Output of a DFT surrogate for known or invented materials (not simulated directly):

| compound | symmetry | theory | zero-frequency electronic birefringence Δn(0) |
|---|---|---|---|
| TlNaB2Cl8 | R-3 | ML-r²SCAN+rVV10 shifted to the HSE06 gap | 0.0045 |
| Ag5(AsO4)F2 | Amm2 | ML-r²SCAN shifted to the HSE06 gap | 0.029 |